These calculated values have been blurred a little, so none is exact

| Crystal | Space group | System | Theory | Remark | Result |
|---|---|---|---|---|---|
| monoclinic Ga2O3 | - | In_Ga-N_O complex | approximate HSE06 | In_Ga–N_O(+4) can rearrange into a lower defect; In_Ga–N_O(+4) has rearranged away from the named sites; In_Ga–N_O(+4) may not be converged; the host may rearrange around In_Ga–N_O(+4) | energy of the +4/+1 transition above the valence band top 0.4 eV |
| SiC | F-43m | diffusing Co interstitials, q = 0, 3C, unpaired electrons: 1 | approximate r2SCAN | - | diffusion barrier (in all three dimensions) 2.95 eV |
| monoclinic HfO2 | - | single Al atom replacing Hf immediately neighbouring the Al-on-Hf substitution | approximate HSE06 | - | binding energy, neutral complex from neutral partners 1.6 eV |
| InGaZnO4 | P2/m | F_O-Si_Ga complex, an ordered alloy | approximate HSE06 | - | binding energy (positive if they attract) (between neutral defects) 0.1 eV |
| silicon | - | Au_Si-Fe_i pair | approximate HSE06 | - | transition level above valence band (+1/0) 0.2 eV |
| monoclinic ZrO2 | P21/c | nearest-neighbor pair of a vacant O site and F at an O site | approximate HSE06 | - | binding energy (positive if they attract) (F_O(+1) + v_O(0) → F_O–v_O(+1)) -0.18 eV |
| bcc Nb | - | substitutional Co on the Nb sublattice diffusing with a Nb vacancy | approximate r2SCAN | - | rate-limiting migration barrier (in all three dimensions) 1.82 eV |
| diamond | - | N on the C sublattice as a nearest neighbour of a single C vacancy | approximate HSE06 | - | complex binding energy for total charge +1 2.22 eV |
| β-Si3N4 | - | hafnium replacing a silicon atom paired with phosphorus substituting for silicon | approximate HSE06 | - | binding energy for all-neutral constituents 0.91 eV |
| CuAu-I ordered InGaAs2 | P-4m2 | Si_Ga substitutional defect with the Si_Ga substitutional defect as its nearest neighbour, an ordered alloy | approximate HSE06 | Si_Ga–Si_Ga(+2) can rearrange into a lower defect | binding energy of the +2 complex -0.24 eV |
| HfZrO4 | Pc | complex of Al on the Hf site and Y on the Zr site, an ordered alloy | approximate HSE06 | the host may rearrange around Al_Hf–Y_Zr(0) | binding energy (positive if they attract) (between neutral defects) 1.49 eV |
| wurtzite GaN | - | first-neighbour pair formed by the Ga monovacancy and Mn occupying one Ga site | approximate HSE06 | - | -2/-3 charge-state transition energy above the VBM 2.75 eV |